Values estimated by a neural network for possibly hypothetical materials:

| Compound | Symmetry | Functional | Real permittivity ε′ at 633 nm |
|---|---|---|---|
| MgNiRuIn | F-43m | ML-r2SCAN | -4.6 |
| LiMg2Ag13F13 | Pm | ML-r2SCAN | 1.2 |
| VPt2PdMg2Sc2 | P-4m2, no. 115 | ML-r2SCAN | -4.4 |
| In2CuSi | P4/mmm, no. 123 | ML-r2SCAN | -30.1 |
| InHfSc2BaCO | P4/nmm, no. 129 | ML-r2SCAN | 4.9 |
| ordered AuIn0.5Ga1.5 | P-4m2, no. 115 | ML-r2SCAN | -8.4 |
| Al5Au3Ca2 | Pmna, no. 53 | ML-r2SCAN | -5.5 |
| CoCuGe2 | R-3m | ML-r2SCAN | 2.5 |
| Pd9Ag6Zn65 | R-3c, no. 167 | ML-r2SCAN | -17.1 |
| BiSnGa2 | P21/m, no. 11 | ML-r2SCAN+rVV10 | -36.8 |
| HfCaGe2 | R-3m, no. 166 | ML-r2SCAN | 3.5 |
| AuNiLa2 | P21/m, no. 11 | ML-r2SCAN | -4.7 |